crystal	symmetry	functional	result
La5Fe5P6	Amm2, #38	ML-r²SCAN	ħω_p 1.23 eV
LaTiN2	P63/mmc, #194	ML-r²SCAN, quasi-harmonic to first order	average linear CTE at 300 K (r2SCAN) 10.2 10⁻⁶/K